Task: estimate the ML-DFT (r2SCAN) result for Cu2InMg4 [R-3m, rhombohedral].
Answer: negative of the ratio of the real to the imaginary part of the permittivity at 633 nm 0.66

Task: estimate the ML-DFT (r2SCAN) result for Ag4Al12Si5Y16 [P4/mmm, tetragonal].
Answer: negative of the ratio of the real to the imaginary part of the permittivity at 633 nm 0.03

Task: estimate the ML-DFT (r2SCAN) result for CuRh9Ti2 [P4/mmm, tetragonal].
Answer: negative of the ratio of the real to the imaginary part of the permittivity at 633 nm 0.37

Task: estimate the ML-r2SCAN+rVV10 result for AlC4TeW3 [R3m, rhombohedral].
Answer: negative of the ratio of the real to the imaginary part of the permittivity at 633 nm 0.00

Task: estimate the ML-r2SCAN+rVV10 result for Ti3Al3N5 [P63/mmc].
Answer: negative of the ratio of the real to the imaginary part of the permittivity at 633 nm 0.34

Task: estimate the ML-DFT (r2SCAN) result for Fe5RuAu4 [P4/mmm].
Answer: negative of the ratio of the real to the imaginary part of the permittivity at 633 nm 0.42

Q: What does ML-DFT (r2SCAN) give for Ca3In4Ni2 [C2/m, monoclinic]?
A: The negative of the ratio of the real to the imaginary part of the permittivity at 633 nm is 0.42.

Task: estimate the ML-r2SCAN+rVV10 result for Ca3Co6Pt3Sr13 [C2/c, monoclinic].
Answer: negative of the ratio of the real to the imaginary part of the permittivity at 633 nm 0.18

Q: What does ML-DFT (r2SCAN) give for Mg8Ru [I4/mmm, tetragonal]?
A: The negative of the ratio of the real to the imaginary part of the permittivity at 633 nm is 0.37.

Q: What does ML-DFT (r2SCAN) give for Bi5Pb2Rh12Sn3 [I4/mmm, tetragonal]?
A: The negative of the ratio of the real to the imaginary part of the permittivity at 633 nm is 0.17.

Q: What does ML-DFT (r2SCAN) give for AgInLaMg [F-43m, cubic]?
A: The negative of the ratio of the real to the imaginary part of the permittivity at 633 nm is 0.34.

Q: What does ML-DFT (r2SCAN) give for MnOs2B2 [P-3m1]?
A: The negative of the ratio of the real to the imaginary part of the permittivity at 633 nm is 0.01.

Q: What does ML-DFT (r2SCAN) give for BaPt4Sb3Sr2 [P-4m2, tetragonal]?
A: The negative of the ratio of the real to the imaginary part of the permittivity at 633 nm is 0.08.

Task: estimate the ML-DFT (r2SCAN) result for Ga7Cu3PPdPt [R3m].
Answer: negative of the ratio of the real to the imaginary part of the permittivity at 633 nm 0.33

Task: estimate the ML-DFT (r2SCAN) result for GaGe18La30Pt18Zn10 [P-4, tetragonal].
Answer: negative of the ratio of the real to the imaginary part of the permittivity at 633 nm 0.00

Task: estimate the ML-DFT (r2SCAN) result for As2Li5 [Ibam, orthorhombic].
Answer: negative of the ratio of the real to the imaginary part of the permittivity at 633 nm 0.01

Task: estimate the ML-DFT (r2SCAN) result for IrNb2Ru [P4/mmm, tetragonal].
Answer: negative of the ratio of the real to the imaginary part of the permittivity at 633 nm 0.00

Task: estimate the ML-DFT (r2SCAN) result for Pd5P3 [P63/mcm].
Answer: negative of the ratio of the real to the imaginary part of the permittivity at 633 nm 0.20

Q: What does ML-DFT (r2SCAN) give for Al2Au5Mg [Pbam, orthorhombic]?
A: The negative of the ratio of the real to the imaginary part of the permittivity at 633 nm is 1.00.

Task: estimate the ML-DFT (r2SCAN) result for AuCaPt [Imma, orthorhombic].
Answer: negative of the ratio of the real to the imaginary part of the permittivity at 633 nm 0.46

Q: What does ML-DFT (r2SCAN) give for Tc5Sn3Ge5Mo2Pd15 [Pmmn]?
A: The negative of the ratio of the real to the imaginary part of the permittivity at 633 nm is 0.13.

Q: What does ML-DFT (r2SCAN) give for ordered Hf0.5Ti1.5Nb [C2/m, monoclinic]?
A: The negative of the ratio of the real to the imaginary part of the permittivity at 633 nm is 0.21.

Task: estimate the ML-DFT (r2SCAN) result for AcAl2CdMg [I-4m2, tetragonal].
Answer: negative of the ratio of the real to the imaginary part of the permittivity at 633 nm 0.06

Q: What does ML-DFT (r2SCAN) give for BaGaPtZn2 [Imm2, orthorhombic]?
A: The negative of the ratio of the real to the imaginary part of the permittivity at 633 nm is 0.78.

Task: estimate the ML-DFT (r2SCAN) result for Al3PtSr2 [Pmm2, orthorhombic].
Answer: negative of the ratio of the real to the imaginary part of the permittivity at 633 nm 0.75

Q: What does ML-DFT (r2SCAN) give for Al6LaY5 [Immm, orthorhombic]?
A: The negative of the ratio of the real to the imaginary part of the permittivity at 633 nm is 0.06.

Q: What does ML-DFT (r2SCAN) give for Cu5Mg7Si [Imm2, orthorhombic]?
A: The negative of the ratio of the real to the imaginary part of the permittivity at 633 nm is 0.93.

Task: estimate the ML-DFT (r2SCAN) result for BaMg18Pt4Ra [R-3m, rhombohedral].
Answer: negative of the ratio of the real to the imaginary part of the permittivity at 633 nm 0.83

Task: estimate the ML-DFT (r2SCAN) result for ordered Mg0.4Zn0.6IrRh2 [R-3m, rhombohedral].
Answer: negative of the ratio of the real to the imaginary part of the permittivity at 633 nm 0.55

Q: What does ML-DFT (r2SCAN) give for Sr2Au3Al4Ga [P-4m2]?
A: The negative of the ratio of the real to the imaginary part of the permittivity at 633 nm is 0.56.

Task: estimate the ML-DFT (r2SCAN) result for Ag2Ca2Cu [P4/mbm, tetragonal].
Answer: negative of the ratio of the real to the imaginary part of the permittivity at 633 nm 1.27

Q: What does ML-DFT (r2SCAN) give for Ge2Ir4La [P42/mnm, tetragonal]?
A: The negative of the ratio of the real to the imaginary part of the permittivity at 633 nm is 0.00.